Q: What does ML-r²SCAN on a learned potential's paths give for Sr<sub>i</sub> migration in CaFe2O4-type SrY<sub>2</sub>O<sub>4</sub> (ion charge: 2, path: the easiest)?
A: The migration energy is 1.23 eV.

Q: What does ML-DFT (r2SCAN) give for ZrNiSb [Pnma, orthorhombic]?
A: The plasma frequency ω<sub>p</sub> is 2.73 eV.

Q: What does ML-r²SCAN with HSE06's shift give for amorphous In18Te44P38 (remark: a learned potential made the glass; this method failed a lab check)?
A: The predicted band gap energy by the Tauc method is 0.80 eV.

Task: estimate the ML-r²SCAN with HSE06 band edges result for the point defect Cu<sub>i</sub> in Li<sub>4</sub>Cu<sub>3</sub>CrO<sub>8</sub> [P1, triclinic] (remark: further charges may be stable).
Answer: (+1/0) donor level above the valence band 1.73 eV

Task: estimate the ML-hybrid DFT (HSE06) result for La<sub>2</sub>Ni<sub>2</sub>O<sub>3</sub>S<sub>2</sub> [P-1, triclinic].
Answer: predicted bandgap energy 2.50 eV

Q: What does ML-r²SCAN+rVV10 give for melt-quenched amorphous Hf–Ge–As (36 at.% Hf, 19 at.% Ge and 45 at.% As) (remark: a learned potential made the glass)?
A: The modulus of elasticity is 81 GPa.

Q: What does ML-r²SCAN+rVV10 give for amorphous Sn67Ga26Ge7 oxide (remark: a learned potential made the glass)?
A: The modulus of elasticity is 127 GPa.

Task: estimate the ML-r²SCAN+U+rVV10 result for Cu<sub>2</sub>FeAlO<sub>5</sub> [P-1, triclinic].
Answer: shear modulus G 66 GPa

Task: estimate the ML-r²SCAN+rVV10 with HSE06 band edges result for the point defect H<sub>i</sub> in CsAs<sub>2</sub>Se<sub>3</sub> [Pnma, orthorhombic] (under the most favorable growth conditions for the defect) (remark: further charges may be stable).
Answer: defect formation energy with E<sub>F</sub> halfway between the VBM and CBM 1.33 eV

Q: What does ML-DFT (r2SCAN) give for TiSi2 on ZnO(10-10)?
A: The interfacial energy per unit area (γ<sub>int</sub>) is -0.30 J/m2.

Q: What does ML-DFT (r2SCAN) give for VZn<sub>5</sub> [P4/mmm, tetragonal]?
A: The shear modulus G is 48.9 GPa.

Task: estimate the ML-DFT (r2SCAN) result for MgZr<sub>8</sub>Al<sub>2</sub>Pb<sub>3</sub>SnO<sub>4</sub> [P3m1, trigonal].
Answer: E<sub>form</sub> -1.39 eV/atom